compound, functional, specific mass [g/cm^3]
amorphous As80Mg16Ti4 oxide, an ML model of a learned potential, 3.5
a-Ge22As33Te45 (at.%), an ML model of a learned potential, 5.1
a-Al0.64Si0.31Ti0.05O1.533N0.098, an ML model of a learned potential, 2.7
a-Al0.95Sc0.05O1.167N0.222, an ML model of a learned potential, 3.0
amorphous As53Mg28Ti15Ta4 oxide, an ML model of a learned potential, 3.9
a-(SiO2)0.667(Al2O3)0.231(Y2O3)0.051(SrO)0.051, an ML model of a learned potential, 2.7
a-(La2O3)0.46(SiO2)0.409(TiO2)0.131, an ML model of a learned potential, 5.2
amorphous Si53Sr25Ti22 oxynitride with 20% N, an ML model of a learned potential, 3.4
a-Ge26Si9Se65 (at.%), an ML model of a learned potential, 3.8
a-(Al2O3)0.362(Ta2O5)0.213(SiO2)0.425, an ML model of a learned potential, 4.0
a-Ge24As12Te64 (at.%), an ML model of a learned potential, 5.3
a-Ge17Si6Se77 (at.%), an ML model of a learned potential, 3.8
a-Ga0.84Ta0.09Mg0.07O0.794N0.507, an ML model of a learned potential, 4.9
a-(Sc2O3)0.66(Al2O3)0.34, an ML model of a learned potential, 3.6
amorphous As22Se78, an ML model of a learned potential, 4.2
amorphous As24Si17Se59, an ML model of a learned potential, 3.6
a-(La2O3)0.302(SiO2)0.577(Y2O3)0.04(TiO2)0.081, an ML model of a learned potential, 4.6
a-Ga27Ge24As18S31 (at.%), an ML model of a learned potential, 4.1
a-(SrO)0.62(SiO2)0.31(Ta2O5)0.07, an ML model of a learned potential, 4.5
a-Ge49Te6Se30S15 (at.%), an ML model of a learned potential, 4.4
amorphous Sb95Ti5 oxynitride with 27% N, an ML model of a learned potential, 5.1
a-Ge39As24Sb37 (at.%), an ML model of a learned potential, 5.4
a-(SiO2)0.844(Ta2O5)0.081(Al2O3)0.075, an ML model of a learned potential, 2.9
a-Si0.55Y0.41Al0.04O0.944N0.554, an ML model of a learned potential, 3.9
amorphous Si69Ti22Al9 oxide, an ML model of a learned potential, 2.4
a-Si0.68Y0.19La0.13O1.679N0.107, an ML model of a learned potential, 3.5
a-(La2O3)0.372(SiO2)0.54(Al2O3)0.088, an ML model of a learned potential, 4.7
a-Si23S77 (at.%), an ML model of a learned potential, 1.8
a-Ga26As13Se61 (at.%), an ML model of a learned potential, 4.5
amorphous Si84Mg16 oxynitride with 28% N, an ML model of a learned potential, 2.6
a-(SiO2)0.52(CaO)0.44(SrO)0.04, an ML model of a learned potential, 3.0
melt-quenched amorphous Ge0.76Y0.18La0.06OxNy (N/(N+O) = 0.36), an ML model of a learned potential, 4.5